Values estimated by a neural network for possibly hypothetical materials (not simulated directly)

ML-r²SCAN+rVV10 predicts that Ag and Zn on each other's sites in AgZn2GaTe4 in I-42m (charge: 0) has a formation energy of a pair of neighbouring anti-site defects of 0.20 eV.

ML-r2SCAN predicts that the Rb–Tl antisite pair in Cd1 F8 Rb3 Tl3 in R-3m, #166 (charge: 0) has a formation energy of a pair of neighbouring anti-site defects of -0.06 eV.

ML-r²SCAN+U+rVV10 predicts that W and Mg on each other's sites in Na3Mg2WO6 in C2221 (charge: 0) has a formation energy of a pair of neighbouring anti-site defects of 2.18 eV.

ML-r2SCAN gives the Au–Ir antisite pair in Au1 Ir2 La5 in I4/mcm, #140 (charge: 0) a formation energy of a pair of neighbouring anti-site defects of 0.13 eV.

ML-r2SCAN gives the Mo–La antisite pair in La2 Mo1 O6 in C2/c, #15 (charge: 0) a formation energy of a pair of neighbouring anti-site defects of 3.55 eV.

ML-r2SCAN predicts that the Ge–Pt antisite pair in Ge3 Pt2 in P21/m, #11 (charge: 0) has a formation energy of a pair of neighbouring anti-site defects of 1.77 eV.

ML-r2SCAN gives the Hf–Sc antisite pair in ordered ScHf0.5Zr0.5 in Pmm2, #25 (charge: 0) a formation energy of a pair of neighbouring anti-site defects of 0.13 eV.

ML-r2SCAN gives the Sn–Cu antisite pair in copper stannate in Cc, #9 (charge: 0) a formation energy of a pair of neighbouring anti-site defects of 1.12 eV.

ML-r2SCAN gives the Br–H antisite pair in C14H15BrINO2 in P-1, #2 (charge: 0) a formation energy of a pair of neighbouring anti-site defects of 2.47 eV.

ML-r²SCAN+rVV10 gives As and Te on each other's sites in As2Te3 in R-3m (charge: 0) a formation energy of a pair of neighbouring anti-site defects of 0.51 eV.

ML-r²SCAN+rVV10 predicts that the Ag–Si antisite pair in Ag2 S2 Se2 Si1 Sr1 in C2, #5 (charge: 0) has a formation energy of a pair of neighbouring anti-site defects of 2.38 eV.

ML-r2SCAN gives Ge and Cu on each other's sites in BaCuGe in P63/mmc (charge: 0) a formation energy of a pair of neighbouring anti-site defects of 0.72 eV.

ML-r²SCAN+rVV10 gives the Ag–P antisite pair in Ag1 Ba1 P1 in P63/mmc, #194 (charge: 0) a formation energy of a pair of neighbouring anti-site defects of 2.26 eV.

ML-r2SCAN gives Cu and Zn on each other's sites in CuZn2InSe4 in I-42m (charge: 0) a formation energy of a pair of neighbouring anti-site defects of 0.18 eV.

ML-r2SCAN predicts that the Au–Si antisite pair in Ag5 Au3 Si2 in P21/m, #11 (charge: 0) has a formation energy of a pair of neighbouring anti-site defects of 0.12 eV.

ML-r2SCAN gives the Ba–W antisite pair in Ba2 Se5 W1 in Pnma, #62 (charge: 0) a formation energy of a pair of neighbouring anti-site defects of 4.53 eV.